{"compound": "LiBaAsSe3", "space_group": "P-3", "method": "ML-r2SCAN", "E_f [eV per atom]": -1.24}
{"compound": "Sc2IrAg3", "space_group": "R-3m", "method": "ML-r2SCAN", "E_f [eV per atom]": -0.37}
{"compound": "Mo₃CuCoVS₆", "space_group": "No. 1", "method": "ML-r2SCAN", "E_f [eV per atom]": -0.74}
{"compound": "Au₈Re₃Ta₈Zr₂", "space_group": "No. 44", "method": "ML-r2SCAN", "E_f [eV per atom]": -0.27}
{"compound": "MoBiCuCrO₇", "space_group": "No. 2", "method": "ML-r2SCAN+U", "E_f [eV per atom]": -1.72}
{"compound": "NiCaLi₂S₃", "space_group": "No. 160", "method": "ML-r2SCAN+D4", "E_f [eV per atom]": -1.41}
{"compound": "In₃Ir₂Sr₄", "space_group": "No. 166", "method": "ML-r2SCAN", "E_f [eV per atom]": -0.40}
{"compound": "GaRh₄V₃", "space_group": "No. 4", "method": "ML-r2SCAN", "E_f [eV per atom]": -0.51}
{"compound": "SrIn2Ga6Ni2Rh2", "space_group": "Immm", "method": "ML-r2SCAN", "E_f [eV per atom]": -0.47}
{"compound": "V₁₆Se₁₅Cl", "space_group": "No. 42", "method": "ML-r2SCAN", "E_f [eV per atom]": -1.02}
{"compound": "C₇H₆O₄S", "space_group": "No. 14", "method": "ML-r2SCAN+rVV10", "E_f [eV per atom]": -0.37}
{"compound": "Ge₃MoO₆", "space_group": "No. 74", "method": "ML-r2SCAN+rVV10", "E_f [eV per atom]": -1.56}
{"compound": "Ni4ZnPSi2", "space_group": "Pm", "method": "ML-r2SCAN+rVV10", "E_f [eV per atom]": -0.46}
{"compound": "Sn₂ZnHf₈LiP₃", "space_group": "No. 99", "method": "ML-r2SCAN", "E_f [eV per atom]": -0.73}
{"compound": "PrSiC₆", "space_group": "No. 191", "method": "ML-r2SCAN+rVV10", "E_f [eV per atom]": -0.11}
{"compound": "C8H8N8O7", "space_group": "P-1", "method": "ML-r2SCAN+rVV10", "E_f [eV per atom]": -0.08}
{"compound": "Cd5Te4S", "space_group": "I-4", "method": "ML-HSE06+D3", "E_f [eV per atom]": -0.53}
{"compound": "Rb₂IBr", "space_group": "No. 156", "method": "ML-r2SCAN", "E_f [eV per atom]": -1.80}
{"compound": "BaB₂Se₄", "space_group": "No. 60", "method": "ML-HSE06", "E_f [eV per atom]": -0.84}
{"compound": "W₂ErYO₈", "space_group": "No. 36", "method": "ML-r2SCAN", "E_f [eV per atom]": -2.96}
{"compound": "ReSnCl₆", "space_group": "No. 163", "method": "ML-r2SCAN+rVV10", "E_f [eV per atom]": -1.01}
{"compound": "Sn₇PbSr₁₆O₃₂", "space_group": "No. 10", "method": "ML-r2SCANh", "E_f [eV per atom]": -2.59}
{"compound": "Cs₂Ba₃B₁₀Ir₁₀", "space_group": "No. 139", "method": "ML-r2SCAN+rVV10", "E_f [eV per atom]": -0.50}
{"compound": "YHfRh", "space_group": "Pnma", "method": "ML-r2SCAN", "E_f [eV per atom]": -0.66}
{"compound": "VMn₂Se₆", "space_group": "No. 12", "method": "ML-r2SCAN+rVV10", "E_f [eV per atom]": -0.70}
{"compound": "NpBi₃Rb₃Se₈", "space_group": "No. 166", "method": "ML-r2SCAN+rVV10", "E_f [eV per atom]": -1.05}
{"compound": "Al₂Sc₅Sb", "space_group": "No. 140", "method": "ML-r2SCAN", "E_f [eV per atom]": -0.57}
{"compound": "Pb₂Mg₂Zr₂C₃", "space_group": "No. 166", "method": "ML-r2SCAN", "E_f [eV per atom]": -0.42}
{"compound": "Fe3Ru4Ga", "space_group": "Pmmm", "method": "ML-r2SCAN", "E_f [eV per atom]": -0.04}
{"compound": "CoMnSe3", "space_group": "Pca21", "method": "ML-r2SCAN+rVV10", "E_f [eV per atom]": -0.50}
{"compound": "In₇Sc₆MgTe₁₄", "space_group": "No. 148", "method": "ML-r2SCAN+rVV10", "E_f [eV per atom]": -0.93}
{"compound": "CrHgAsN", "space_group": "No. 129", "method": "ML-r2SCAN", "E_f [eV per atom]": -0.06}